Rough figures, taken from calculations and perturbed at random

{"formula": "HfZrO4", "sg": "Pc", "case": "Ta on Hf's site next to Y on Hf's site, an ordered alloy", "xc": "approximate HSE06 hybrid DFT", "remark": "some electrons of Ta_Hf–Y_Hf(-4) may be the host's own", "transition level above valence band (-1/-4) [eV]": 5.18}